Approximate values: calculated results with some random noise added.

Based on approximate HSE06 hybrid DFT, the binding energy of the complex (> 0 is attractive) for neutral defects for the C-P pair (C_i–P_C) in cubic carbon (C) (Fd-3m, cubic) (remark: P_C–C_i(0) is lower with its parts further apart) is estimated at about 3.62 eV.
Question: For Na on Zn's site next to Si on Zn's site in wurtzite ZnO (P63mc) (remark: a level of Na_Zn may be missing), what is the binding energy of the complex (> 0 is attractive) for neutral defects in approximate HSE06 hybrid DFT? Answer: 3.4 eV.
Approximate HSE06 hybrid DFT predicts the binding energy of the complex (> 0 is attractive) for neutral defects for the Mg-Lu pair (Mg_Hf–Lu_Hf) in baddeleyite-type hafnium oxide (remark: the host may rearrange around Lu_Hf–Mg_Hf(0)) to be about 1.18 eV.
Our approximate HSE06 hybrid DFT estimate of the binding energy of the complex (> 0 is attractive) for neutral defects for the O-Al pair (O_i–Al_Zn) in monoclinic IGZO (InGaZnO4) (P2/m, monoclinic, ordered alloy structure) is about 0.17 eV.
Approximate HSE06 hybrid DFT | the La-Ga pair (La_Al–Ga_Al) in alpha-alumina (R-3c, rhombohedral) | binding energy of the complex (> 0 is attractive) for neutral defects | about 0.1 eV
We consider the Mn-Ge pair (Mn_Ga–Ge_Ga) in wurtzite gallium nitride (P6_3mc, hexagonal), for which the approximate HSE06 hybrid DFT binding energy of the complex (> 0 is attractive) for neutral defects is about 2.17 eV.
